None of the values below was calculated or measured; each is a machine-learned estimate of what the named method would yield. Some random noise has been added.

Using ML-estimated HSE06, we find that the defect-defect binding energy for the Cl interstitial and Re substituting for Mo side by side in bulk 2H-MoS2 (remark: all defects neutral) is 0.5 eV.
Method: ML-estimated r2SCAN; property: work of separation after relaxation; structure: an interface holding S at 1.12 monolayer coverage between Bi(0001) and Fe2P-type Pd2Si(10-11) (remark: not checked against measurements); value: about 0.2 J/m².
If ML-estimated HSE06 is used for Si (Fd-3m) containing a single H interstitial attached to the Mg2V cluster, the resulting interstitial binding energy (relative to the existing neutral cluster and a distant neutral interstitial, positive if bound) is 2.34 eV.
For substitutional Mg on the Ge site next to Sn substituting for Si in SiGe, ordered as zinc blende (the real alloy is random) (remark: all defects neutral), the ML-estimated HSE06 pairwise binding energy is 0.5 eV.
In ML-estimated HSE06, the cluster binding energy (isolated neutral vacancy and dopants minus the neutral cluster) associated with the vacancy-centred Sn2SbV cluster in germanium is 3.00 eV.
Result for IrO2(110) (rutile structure) coated with Pt(001), with Cl at a coverage of 0.62 ML at the boundary (remark: not checked against measurements), ML-estimated r2SCAN level, interfacial work of separation: 0.39 J/m2.
